compound & symmetry & case & method & remark & result \\
\hline
Rh(111) bonded to andalusite-type Al₂SiO₅(001) & - & - & ML-r²SCAN+rVV10 with HSE06 band edges & - & electron barrier 3.97 eV \\
K3CaY3Te7 & R3m & (11-20) surface & ML-r²SCAN+rVV10 & - & ionization energy 4.51 eV \\
Cr₁₁Si₂₄Te & F222 & - & ML-r²SCAN & - & predicted band gap 0.08 eV \\
GePdSe₄ & C2/m & - & ML-HSE & - & predicted band gap 0.23 eV \\
CdGeK₂S₄ & Pmn2₁ & - & ML-r²SCANh & without LO-TO splitting & highest zone-center phonon frequency 410 cm-1 \\
O₈PuS₂Tl & C2/m & - & ML-r²SCAN & - & shear modulus 17.2 GPa \\
As₂BiO₇Zn & P2₁/m & - & ML-r²SCAN+U & - & mean electron effective mass 2.75 m_e \\
Mg₂MoNa₂O₁₉Sm₂W₄ & P1̄ & - & ML-HSE & 4f levels left out & predicted band gap 1.52 eV \\
As₉GaRb₂Sn₂ & R32 & - & ML-HSE & - & predicted band gap 1.30 eV \\
Ca₂Ir₃Nb & P6₃/mmc & - & ML-r²SCAN & - & plasma frequency 3.93 eV \\
RbSbZn & P6̄m2 & Va_Rb center, in the growth that favours it most & ML-r²SCAN with HSE06 band edges & further charges may be stable & formation energy with Fermi level in mid gap 0.37 eV \\
amorphous W61Sn27In12 oxide & - & - & ML-r²SCAN+rVV10 & a learned potential made the glass & density 5.96 g/cm³ \\
ordered Sb₂Se₀.₅S₂.₅(120) surface & Pmn2₁ & from the bulk band edges & ML-HSE & - & ionization energy 5.87 eV \\
amorphous NiSi (atomic ratio Ni:Si = 81:19) & - & - & ML-r²SCAN & a learned potential made the glass & formation energy -0.21 eV/atom \\
Nb3TiP & Cmcm & (130) surface & ML-r²SCAN & - & surface energy 2.10 J/m2 \\
amorphous Hf₁₃Nb₁₀.₃Al₁₀O₆₆.₇ & - & - & ML-r²SCAN+rVV10 & a learned potential made the glass & formation energy -3.29 eV/atom \\